Approximate values: calculated results with some random noise added.

Modelling the Al-F pair (Al(Zr)–F(i)) in monoclinic ZrO2 (remark: Al_Zr–F_i(0) can rearrange into a lower defect; Al_Zr–F_i can rearrange into a lower defect) with approximate hybrid DFT (HSE06), one finds that the transition level above valence band (0/-2) is 2.25 eV.
The approximate PBE0 prediction for the transition level above valence band (+2/+1) of Li on Zn's site next to W on In's site in InGaZnO4 (P2/m, an ordered alloy) is 3.01 eV.
The value we adopt for the approximate PBE0 transition level above valence band (+2/+1) of the N-Zn pair (N(O)–Zn(i)) in ZnO is about 0.55 eV.
Based on approximate DFT (r2SCAN), the transition level above valence band (-1/-3) for the Y-vacancy pair (Y(Zr)–V(O)) in HfZrO4 (Pc, an ordered alloy) is estimated at about 5.03 eV.
[approximate DFT (r2SCAN)] The transition level above valence band (0/-1) for the Sn-N pair (Sn(Hf)–N(i)) in monoclinic HfO2 (P21/c) is about 1.84 eV.
Modelling the N-Zr pair (N(O)–Zr(Sc)) in cubic Sc2O3 with approximate PBE0, one finds that the transition level above valence band (+1/0) is about 2.58 eV.
If approximate DFT (r2SCAN) is used for the B-C pair (B(Si)–C(N)) in β-Si3N4 (P63/m), the resulting transition level above valence band (+1/0) is 0.9 eV.
Applied to In on Ga's site next to Mg on Ga's site in beta-Ga2O3 (C2/m), approximate PBE0 gives the transition level above valence band (+1/0) as about 0.5 eV.
The predicted transition level above valence band (+2/+1) for the La-Ta pair (La(Hf)–Ta(Hf)) in monoclinic HfO2 (P21/c) (remark: the host may rearrange around La_Hf–Ta_Hf(+2)), using approximate hybrid DFT (HSE06), is -0.05 eV.
For N on O's site next to a vacancy of O in HfSiO4 (I41/amd), the transition level above valence band (+3/+2) expected from approximate PBE0 is about 1.44 eV.
The transition level above valence band (+2/+1) that approximate PBE0 assigns to S on O's site next to interstitial F in monoclinic HfO2 (P21/c) (remark: S_O–F_i can rearrange into a lower defect) is about 2.1 eV.
Here the transition level above valence band (+3/+1) for a vacancy of O next to interstitial H in alpha-quartz GeO2 (P3121) (remark: v_O–H_i(+3) may not be converged) is given by approximate PBE0 as 2.94 eV.
For the transition level above valence band (+1/0) of As on Si's site next to B on Si's site in alpha-quartz SiO2 (P3221), approximate PBE0 yields about 1.39 eV.
In the approximate hybrid DFT (HSE06) description of the C-Ge pair (C(Al)–Ge(Al)) in corundum (Al2O3) (remark: C_Al–Ge_Al(-2) has rearranged away from the named sites; the host may rearrange around C_Al–Ge_Al(-2)), the transition level above valence band (0/-2) is about 5.40 eV.
In the approximate hybrid DFT (HSE06) description of a substitutional Li impurity at the Ga site (Li(Ga)) in GaN, the transition level above valence band (0/-1) is about 0.29 eV.
Density functional theory with approximate DFT (r2SCAN) puts the transition level above valence band (-1/-2) for the vacancy-Li pair (V(Ge)–Li(i)) in Ge (remark: the atom fills the vacancy) at about 0.11 eV.
For a system consisting of the N-N pair (N(O)–N(O)) in zircon-type HfSiO4, the approximate DFT (r2SCAN) transition level above valence band (+2/+1) is about 1.06 eV.
Within the approximate DFT (r2SCAN) approximation, the transition level above valence band (-2/-4) for the Sr-Sr pair (Sr(Hf)–Sr(Hf)) in ferroelectric orthorhombic HfO2 takes the value about 0.76 eV.
